Surrogate-model predictions

## NiSi2(111) (Fm-3m) on GaN(0001)B (P6_3mc)
ML-r2SCAN+rVV10 results
remark: this method failed a lab check: work of separation
ideal work of separation: 2.76 J m-2

## TaGe2(10-10) (P6_222) on Ca4As2O(103) (I4/mmm)
ML-r2SCAN+rVV10 results
remark: this method failed a lab check: work of separation
ideal work of separation: 1.68 J m-2

## I4/mmm TiH2(101) on P63/m LaBr3(11-20)
ML-r2SCAN+rVV10 results
remark: this method failed a lab check: work of separation
ideal work of separation: 0.34 J m-2

## Th(111) (Fm-3m) on Pd2B(010) (Pnnm)
ML-r2SCAN+rVV10 results
ideal work of separation: 3.34 J m-2

## I4/m Ti5Se4(110) on Fm-3m Al(100)
ML-r2SCAN+rVV10 results
ideal work of separation: 1.16 J m-2

## Fm-3m Ni(100) on Fd-3m LiGa(100)
ML-r2SCAN+rVV10 results
ideal work of separation: 3.13 J m-2

## I213 Hg3S2Cl2(100) on Pm-3m KZnF3(100)
ML-r2SCAN+rVV10 results
ideal work of separation: 0.51 J m-2

## TiGa3(101) (I4/mmm) on HoTl(111) (Pm-3m)
ML-r2SCAN+rVV10 results
ideal work of separation: 2.58 J m-2